Approximate values from a learned model for materials that may not exist (not simulated directly).

compound	symmetry	case	method	remark	result
Nb2La5O12	C2/m, monoclinic	vacancy-mediated La self-diffusion, ion charge: 3, path: the easiest	ML-HSE06 on a learned potential's paths	-	diffusion barrier 2.52 eV
Ge2PdSe6	I-42d, tetragonal	-	ML-r²SCAN+rVV10	-	B0 25.4 GPa
crystalline OsPt/a-Al2O3 gate stack	-	-	ML-r2SCAN meta-GGA	a learned potential made the glass	work of separation W_sep without relaxation 1.36 J/m2
Al2FeW2Si4	I4/mmm, tetragonal	(103) slab	ML-r2SCAN meta-GGA	-	workfunction 4.53 eV
Mo3Cd/a-Al2O3 gate stack	-	-	ML-r2SCAN meta-GGA	a learned potential made the glass	work of separation W_sep without relaxation 1.01 J/m2
Nb2Ba3O7	I4/mmm, tetragonal	-	ML-r2SCAN meta-GGA	-	electron-phonon resistivity at 300 K 20.9 μΩ-cm
BaBr	P42/ncm	-	ML-r²SCAN+rVV10	-	ΔHf -1.99 eV atom⁻¹
SnLiKSe2	C2/m, monoclinic	-	ML-r²SCAN+rVV10	-	effective mass (holes) 1.49 m0
MnZn2	Pmmn	-	ML-r2SCAN meta-GGA	-	electron-phonon resistivity at 300 K 27.6 μΩ-cm
MoGa2Y2Se9	Ama2, orthorhombic	pair of Ga_Y and Y_Ga antisite defects, charge: 0	ML-r²SCAN+rVV10	-	formation energy of a pair of neighbouring anti-site defects 1.45 eV
Ru6Os15Cu3V23Ti	Fmmm, orthorhombic	-	ML-r2SCAN meta-GGA	-	ΔHf -0.34 eV atom⁻¹
interface of AlSb with AlGaAs (Al content 68.75%), pseudomorphic on InP0.75Sb0.25(001)	-	-	ML-HSE06+SOC	this method failed a lab check	ΔEv (AlSb relative to Al0.6875Ga0.3125As) 0.35 eV